Compound; Space group; System; Method; Remark; Result
V9Cr; No. 68; -; ML-r2SCAN; without LO-TO splitting; top optical phonon 327 cm-1
NiSi2 contact to ZnO(000-1); -; -; ML-r2SCAN; -; interface energy -1.4 J/m²
Ag3In(AsO4)2; No. 12; -; ML-HSE06; -; electronic permittivity 3.7
CaPd2F8; No. 12; -; ML-r2SCAN; -; mean electron mass 3 m_e
K2LaTa5O15; No. 127; vacant O site; ML-DD-RSH-CAM; further charges may be stable; transition level above valence band (+1/0) 5.0 eV
Sc3Ni4Ge2; No. 189; -; ML-r2SCAN; -; energy of formation -0.7 eV/atom
(111)-oriented Cu5PdO4 surface; No. 81; -; ML-r2SCAN; -; surface energy 0.9 J/m2
La3Gd3Bi2O12; No. 9; -; ML-HSE06; -; electronic permittivity 4.5
In0.75Al0.25As0.125Sb0.875–Al0.4375Ga0.5625As0.125Sb0.875 heterointerface, coherently strained to (001)-oriented InAs; -; -; ML-HSE06+SOC; this method failed a lab check; hole barrier from the first layer into the second 0.3 eV
O12H11Br2CuN3; No. 4; -; ML-r²SCAN+rVV10; -; mean electron mass 30 m_e
TiNb3C4; R-3m; -; ML-r2SCAN; -; estimated band gap 0.0 eV
Ba3Sc2AmO9; No. 164; -; ML-r2SCAN; -; shear modulus 73 GPa
FePtAs; No. 189; -; ML-r2SCAN; -; mean linear thermal expansion at 300 K 16 ppm/K
VB2 contact to AlGaN2(10-10); -; -; ML-r²SCAN with HSE06 band edges; this method failed a lab check; electron barrier 1.7 eV
Ba2FeInO5; Imma; -; ML-r²SCAN+U and HSE06; -; static permittivity 18
Cs4Co2Re2N7; No. 2; -; ML-r2SCAN; -; energy of formation -0.3 eV/atom
ScTa2Os2; I4/mmm; -; ML-r2SCAN; -; phonon-limited resistivity at 300 K 21 μΩ cm
(NF3)(CF4); No. 160; -; ML-r2SCAN; -; bulk modulus 8 GPa
LiNiPtO4; Imma; -; ML-r²SCAN+U; -; mean electron mass 1.9 m_e
Pb2USeO8; No. 14; -; ML-r2SCAN; -; static permittivity 21
amorphous silicon lanthanum magnesium potassium oxide (La/(Si+La+Mg+K) = 0.3, Mg/(Si+La+Mg+K) = 0.08, K/(Si+La+Mg+K) = 0.05); -; -; ML-r²SCAN with HSE06's shift; "a learned potential made the glass; this method failed a lab check"; estimated Tauc gap 6.5 eV
(001)-oriented Sc2AsO2 surface; No. 139; -; ML-r2SCAN; -; work function 5.6 eV
MoTi4Al; No. 216; -; ML-r2SCAN; -; bulk modulus 137 GPa
(11-20)-oriented Zr7TaN8 surface; No. 194; -; ML-r2SCAN; -; surface energy 2.2 J/m2
strontium orthogermanate (Sr2GeO4); No. 2; -; ML-r2SCAN; -; shear modulus 35 GPa
amorphous tin tungsten indium oxide (Sn0.76W0.15In0.09O2.105); -; -; ML-r2SCAN; a learned potential made the glass; static dielectric constant 15
a-Si0.819B0.181:H (6 at.% H, ρ = 2.249 g/cm³); -; -; ML-r²SCAN+rVV10; a learned potential made the glass; Young's modulus 115 GPa
MgMnCo2O6F6; No. 35; -; ML-r²SCAN+U and HSE06; -; static permittivity 8
In0.75Ga0.25As0.8125Sb0.1875–AlAs1−xSbx (x = 0.8125) heterointerface, coherently strained to (110)-oriented GaSb; -; -; ML-HSE06+SOC; this method failed a lab check; hole barrier from the first layer into the second 0.1 eV
amorphous Al2O3/Hf3Ag interface; -; -; ML-r2SCAN; "a learned potential made the glass; this method failed a lab check"; effective work function 3.7 eV
amorphous As4Al96; -; -; ML-r²SCAN+rVV10; a learned potential made the glass; formation energy 0.0 eV/atom
a-Sn-Ge-O (cation ratio Sn:Ge = 53:47); -; -; ML-r²SCAN+rVV10; a learned potential made the glass; Young's modulus 90 GPa